| Compound | Functional | Remark | Electron barrier [eV] |
|---|---|---|---|
| a-Si$_{0.8}$Sc$_{0.2}$O$_{1.9}$/4H-SiC | ML-r2SCAN with hybrid band edges | a learned potential made the glass; this method failed a lab check | 2.65 |
| amorphous Lu0.6Hf0.4O1.7 on InAlAs2 | ML-r2SCAN with hybrid band edges | a learned potential made the glass; this method failed a lab check | 1.84 |
| amorphous Ga0.7Dy0.3O1.09N0.27 on SiGe | ML-r2SCAN with hybrid band edges | a learned potential made the glass; this method failed a lab check; 4f levels left out | 0.53 |
| a-MgO/Si$_{3}$Ge | ML-r2SCAN with hybrid band edges | a learned potential made the glass; this method failed a lab check | 1.63 |
| a-Zr$_{0.7}$Si$_{0.3}$O$_{2}$/SiGe$_{3}$ | ML-r2SCAN with hybrid band edges | a learned potential made the glass; this method failed a lab check | 2.22 |
| a-Ba$_{0.9}$Ge$_{0.1}$O$_{1.1}$/4H-SiC | ML-r2SCAN with hybrid band edges | a learned potential made the glass; this method failed a lab check | -0.33 |
| a-B$_{0.7}$Dy$_{0.3}$O$_{1.5}$/1L-MoTe$_{2}$ | ML-r2SCAN with hybrid band edges | a learned potential made the glass; this method failed a lab check; 4f levels left out | 2.62 |
| a-Ca$_{0.9}$Zr$_{0.1}$O$_{1.1}$/GaN | ML-r2SCAN with hybrid band edges | a learned potential made the glass; this method failed a lab check | 1.17 |
| a-Al$_{0.7}$B$_{0.3}$O$_{1.5}$/AlGaAs$_{2}$ | ML-r2SCAN with hybrid band edges | a learned potential made the glass; this method failed a lab check | 1.90 |
| a-AlYO$_{3}$/1L-WSe$_{2}$ | ML-r2SCAN with hybrid band edges | a learned potential made the glass; this method failed a lab check | 2.27 |
| a-Ta$_{0.9}$Lu$_{0.1}$O$_{2.4}$/4H-SiC | ML-r2SCAN with hybrid band edges | a learned potential made the glass; this method failed a lab check | 0.35 |
| a-TiO$_{2}$/3C-SiC | ML-r2SCAN with hybrid band edges | a learned potential made the glass; this method failed a lab check | 0.71 |
| a-Ta$_{0.7}$Ga$_{0.3}$O$_{2.2}$/4H-SiC | ML-r2SCAN with hybrid band edges | a learned potential made the glass; this method failed a lab check | 0.47 |
| a-Al$_{2}$Sr$_{2}$O$_{5}$/4H-SiC | ML-r2SCAN with hybrid band edges | a learned potential made the glass; this method failed a lab check | 0.57 |
| amorphous SrO on monolayer MoS2 | ML-r2SCAN with hybrid band edges | a learned potential made the glass; this method failed a lab check | 2.73 |
| a-Ho$_{0.7}$B$_{0.3}$O$_{1.5}$/Si | ML-r2SCAN with hybrid band edges | a learned potential made the glass; this method failed a lab check; 4f levels left out | 2.04 |
| a-TiO$_{1.22}$N$_{0.52}$/GaN | ML-r2SCAN with hybrid band edges | a learned potential made the glass; this method failed a lab check | 0.08 |
| a-Tm$_{2}$O$_{3}$/GaN | ML-r2SCAN with hybrid band edges | a learned potential made the glass; this method failed a lab check; 4f levels left out | 1.33 |
| a-Lu$_{0.6}$B$_{0.4}$O$_{1.5}$/4H-SiC | ML-r2SCAN with hybrid band edges | a learned potential made the glass; this method failed a lab check | 1.09 |
| a-Hf$_{0.9}$Zr$_{0.1}$O$_{1.71}$N$_{0.19}$/InP | ML-r2SCAN with hybrid band edges | a learned potential made the glass; this method failed a lab check | 2.34 |
| amorphous Al0.5B0.5O0.33N0.78 on InGaSb2 | ML-r2SCAN with hybrid band edges | a learned potential made the glass; this method failed a lab check | 3.09 |
| a-Ga$_{2}$Sn$_{2}$O$_{7}$/1L-WSe$_{2}$ | ML-r2SCAN with hybrid band edges | a learned potential made the glass; this method failed a lab check | -1.65 |
| a-La$_{0.7}$Ti$_{0.3}$ON$_{0.43}$/1L-MoS$_{2}$ | ML-r2SCAN with hybrid band edges | a learned potential made the glass; this method failed a lab check | 2.72 |
| a-Zn$_{0.9}$Al$_{0.1}$O$_{1.05}$/1L-MoSe$_{2}$ | ML-r2SCAN with hybrid band edges | a learned potential made the glass; this method failed a lab check | 0.29 |
| amorphous Mg0.6Zr0.4O1.4 on 4H-SiC | ML-r2SCAN with hybrid band edges, after melting in r2SCAN | this method failed a lab check | 0.46 |
| a-Y$_{0.7}$B$_{0.3}$O$_{1.5}$/1L-MoSe$_{2}$ | ML-r2SCAN with hybrid band edges | a learned potential made the glass; this method failed a lab check | 3.03 |
| a-B$_{0.9}$Er$_{0.1}$O$_{0.91}$N$_{0.39}$/GaN | ML-r2SCAN with hybrid band edges | a learned potential made the glass; this method failed a lab check; 4f levels left out | 3.78 |
| a-Al$_{0.7}$La$_{0.3}$O$_{1.5}$/InGaSb$_{2}$ | ML-r2SCAN with hybrid band edges | a learned potential made the glass; this method failed a lab check | 3.15 |
| a-Ta$_{0.6}$Ge$_{0.4}$S$_{1.67}$N$_{0.42}$/4H-SiC | ML-r2SCAN with hybrid band edges | a learned potential made the glass; this method failed a lab check | 0.39 |
| amorphous Hf0.6Si0.4O2 on GaAs | ML-r2SCAN with hybrid band edges | a learned potential made the glass; this method failed a lab check | 2.67 |
| a-Si$_{0.6}$B$_{0.4}$O$_{1.8}$/Si$_{3}$Ge | ML-r2SCAN with hybrid band edges | a learned potential made the glass; this method failed a lab check | 3.73 |
| amorphous Al0.8Zn0.2O1.4 on GaAs | ML-r2SCAN with hybrid band edges | a learned potential made the glass; this method failed a lab check | 1.59 |